# Learned estimates of DFT results for real and hypothetical materials (not simulated directly)

Calculations on monoclinic RbNaAlCl3 in C2 with ML-HSE06 yield an estimated band gap Eg of 3.4 eV.
With ML-r2SCAN+rVV10, we obtain for LaSbO in P21/m a heat of formation of -2.5 eV per atom.
Calculations on the (10-11) surface of Y2Ni3Ge in R-3m with ML-r2SCAN yield a work function Φ of 2.8 eV.
With ML-r2SCAN, we obtain for a-Si-Al-Sc-O-N (cation ratio Si:Al:Sc = 65:26:9, N/(N+O) = 0.35) (remark: a learned potential made the glass) an estimated Eg including tail states of 3.1 eV.